Surrogate-model predictions

Task: estimate the surrogate HSE06 result for the Si-Mn pair (Si_C–Mnᵢ) in 4H-CSi (P6₃mc, no. 186).
Answer: binding energy (positive if they attract) (Si_C(0) + Mn_i(+1) → Si_C–Mn_i(+1)) 0.82 eV

Q: What does estimated HSE06 give for the Fe-Zr pair (Fe_Hf–Zr_Hf) in monoclinic HfO₂ (P2₁/c, no. 14)?
A: The binding energy (positive if they attract) (Fermi level at the conduction band's bottom) is -0.05 eV.

Task: estimate the estimated HSE06 result for the Ge-Sn pair (Ge_Al–Sn_Al) in wurtzite AlN (P6₃mc, no. 186).
Answer: binding energy (positive if they attract) (Ge_Al(-1) + Sn_Al(-1) → Ge_Al–Sn_Al(-2)) 0.37 eV

Task: estimate the ML-estimated HSE06 result for the Al-Nb pair (Al_Si–Nb_Ge) in zinc-blende Si₀.₅Ge₀.₅ (compositionally ordered alloy).
Answer: binding energy (positive if they attract) (Fermi level at the valence band's top) 0.58 eV

Task: estimate the surrogate HSE06 result for the vacancy-Co pair (V_Si–Coᵢ) in diamond cubic Si (Fd3̄m, no. 227).
Answer: binding energy (positive if they attract) (Fermi level at the valence band's top) 0.91 eV

Task: estimate the ML-predicted HSE06 result for the Se-Zn pair (Se_O–Zn_Hf) in ordered Hf₀.₅Zr₀.₅O₂ (Pc, no. 7) (compositionally ordered alloy) (remark: shallow levels aren't counted).
Answer: transition level above valence band (+6/+4) 0.52 eV

Q: What does ML-predicted HSE06 give for the Te-vacancy pair (Te_Ge–V_Ge) in diamond-cubic Ge (remark: shallow levels aren't counted)?
A: The transition level above valence band (0/-1) is 0.23 eV.

Q: What does surrogate HSE06 give for the P-Sc pair (P_Zn–Sc_Zn) in wurtzite OZn (P6₃mc, no. 186) (remark: shallow levels aren't counted)?
A: The transition level above valence band (+4/+2) is 1.27 eV.

Task: estimate the surrogate HSE06 result for W on Si's site next to a vacancy of N in Si2N2O (Cmc21).
Answer: binding energy (positive if they attract) (W_Si(+1) + v_N(+1) → W_Si–v_N(+2)) 0.88 eV

Q: What does ML-predicted HSE06 give for the As-vacancy pair (As_O–V_O) in anatase O₂Ti (I4₁/amd, no. 141)?
A: The binding energy (positive if they attract) (between neutral defects) is 1.83 eV.

Task: estimate the ML-predicted HSE06 result for the As-La pair (As_W–La_W) in 2H-S₂W (remark: shallow levels aren't counted).
Answer: transition level above valence band (-1/-2) 0.96 eV

Task: estimate the ML-predicted HSE06 result for the C-Ga pair (C_Y–Ga_O) in cubic O₃Y₂.
Answer: binding energy (positive if they attract) (C_Y(-2) + Ga_O(-1) → C_Y–Ga_O(-3)) 2.95 eV

Q: What does ML-r²SCAN give for diffusion of interstitial I in α-quartz GeO₂ (triply positive)?
A: The migration barrier is 1.01 eV.

Task: estimate the ML-estimated r²SCAN result for diffusion of interstitial Te in zinc-blende SZn (net charge 0).
Answer: migration barrier 0.69 eV

Task: estimate the ML-predicted HSE06 result for the As-O pair (As_Zn–O_Te) in TeZn (F4̄3m, no. 216).
Answer: binding energy (positive if they attract) (between neutral defects) 0.48 eV

Task: estimate the ML-predicted HSE06 result for the C-N pair (C_O–N_O) in rhombohedral AlLaO₃ (R3̄c, no. 167) (remark: shallow levels aren't counted).
Answer: transition level below conduction band (+3/+1) 2.51 eV

Task: estimate the estimated HSE06 result for the Ca-P pair (Ca_Si–P_Si) in quartz (O₂Si) (P3₂21, no. 154) (remark: shallow levels aren't counted).
Answer: transition level above valence band (+1/0) 1.54 eV

Task: estimate the surrogate HSE06 result for the Mo-Na pair (Mo_Ga–Naᵢ) in zinc-blende AsGa (F4̄3m, no. 216).
Answer: binding energy (positive if they attract) (Mo_Ga(-1) + Na_i(+1) → Mo_Ga–Na_i(0)) 0.56 eV

Q: What does estimated r²SCAN give for P migration by the vacancy mechanism in TaC (Fm-3m) (rock-salt, on C's site, paired with a vacancy of C)?
A: The migration barrier is 3.75 eV.

Task: estimate the ML-estimated HSE06 result for the Li-Ni pair (Liᵢ–Niᵢ) in rock-salt MgO (remark: shallow levels aren't counted).
Answer: transition level above valence band (+1/0) 6.47 eV

Q: What does ML-predicted HSE06 give for Na on Cu's site next to S on O's site in Cu2O (Pn-3m)?
A: The binding energy (positive if they attract) (Fermi level at the conduction band's bottom) is -0.21 eV.

Q: What does surrogate HSE06 give for the Ga-Ti pair (Ga_O–Ti_In) in bixbyite In₂O₃ (Ia3̄, no. 206) (remark: shallow levels aren't counted)?
A: The transition level above valence band (+1/0) is 1.88 eV.

Task: estimate the ML-predicted HSE06 result for Ti migration by the vacancy mechanism in BeO (P63mc) (wurtzite, on Be's site, paired with a vacancy of Be, charge 0).
Answer: migration barrier 2.39 eV

Task: estimate the surrogate HSE06 result for the Nb-Sr pair (Nb_Si–Sr_Si) in beta-N₄Si₃.
Answer: binding energy (positive if they attract) (Nb_Si(+1) + Sr_Si(-2) → Nb_Si–Sr_Si(-1)) 1.61 eV